Formula, Space group, Case, Functional, E_vac − E_VBM [eV]
cubic NaTlMg6S8(210) slab, Fm-3m, from the bulk band edges, ML-r²SCAN, 5.53
NbWO5, C2/c, "(11-1) surface, from the bulk band edges", ML-HSE06, 6.96
rhombohedral CdGa4As4O(11-20) slab, R3m, from the bulk band edges, ML-r²SCAN, 5.02
triclinic K6Fe6SnSi17O48(100) slab, P1, from the bulk band edges, ML-r2SCAN+U, 6.62